| Compound | Symmetry | Method | Remark | Result |
|---|---|---|---|---|
| ScCo on O-terminated diamond(001) | - | ML-r2SCAN with HSE06 band edges | this method failed a lab check | E_c − E_F at the interface 3.76 eV |
| TiPt3/AlGaSb2 (001) metal-semiconductor junction | - | ML-r²SCAN | - | interfacial energy 0.16 J m⁻² |
| Ge20H22Cl2N2Mg6PdFe2 | P-1, No. 2 | ML-r2SCAN+rVV10 | - | hole effective mass 2.46 m_0 |
| Ca30FeVO32 | P4/mmm, No. 123 | ML-r2SCAN+U | - | K_0 119 GPa |